Read every value below as a machine-learned estimate of what the stated method would give, not as a calculation or measurement. Some random noise has been added.

The entry for the Nb-Sc pair (Nb_i–Sc_i) in zinc-blende SiGe (F-43m, compositionally ordered alloy) records the ML-hybrid DFT (HSE06) binding energy Eb (neutral defects, energy released on pairing) as 1.4 eV.
The ML-hybrid DFT (HSE06) association energy for neutral pair from neutral constituents (positive means attraction) for interstitial B next to interstitial Mo in alpha-quartz GeO2 (P3121) is 1.0 eV.
The value we adopt for the ML-hybrid DFT (HSE06) binding energy of the complex for neutral defects (isolated defects minus complex) of La on Si's site next to interstitial Cu in diamond cubic Si (Fd-3m) is 2.0 eV.
The value we adopt for the ML-hybrid DFT (HSE06) total complex binding energy (summed formation energies of the neutral constituents minus that of the neutral cluster) of a dopant-vacancy complex of composition As3ZnV in diamond-cubic germanium is about 5.8 eV.
The ML-DFT (r2SCAN) number for the impurity-modified work of separation of Cd(0001) on ZrO2(101) (tetragonal zirconia structure) with 12.1 atoms of F per square nanometre where the two meet (remark: not checked against measurements) is about 1.1 J/m².
